Calculated results with some random noise added

approximate HSE06 gives the Li_i defect as a nearest neighbour of C substituting for O in monoclinic HfO2 in P21/c (remark: at or just beyond a band edge in HSE06) a transition level for -1/-3 relative to the VBM of 5.5 eV.